ML-r2SCAN+rVV10 predicts that NiAl(110) bonded to ZnO(11−20) (remark: this method failed a lab check) has an interface separation energy of 1.58 J m-2.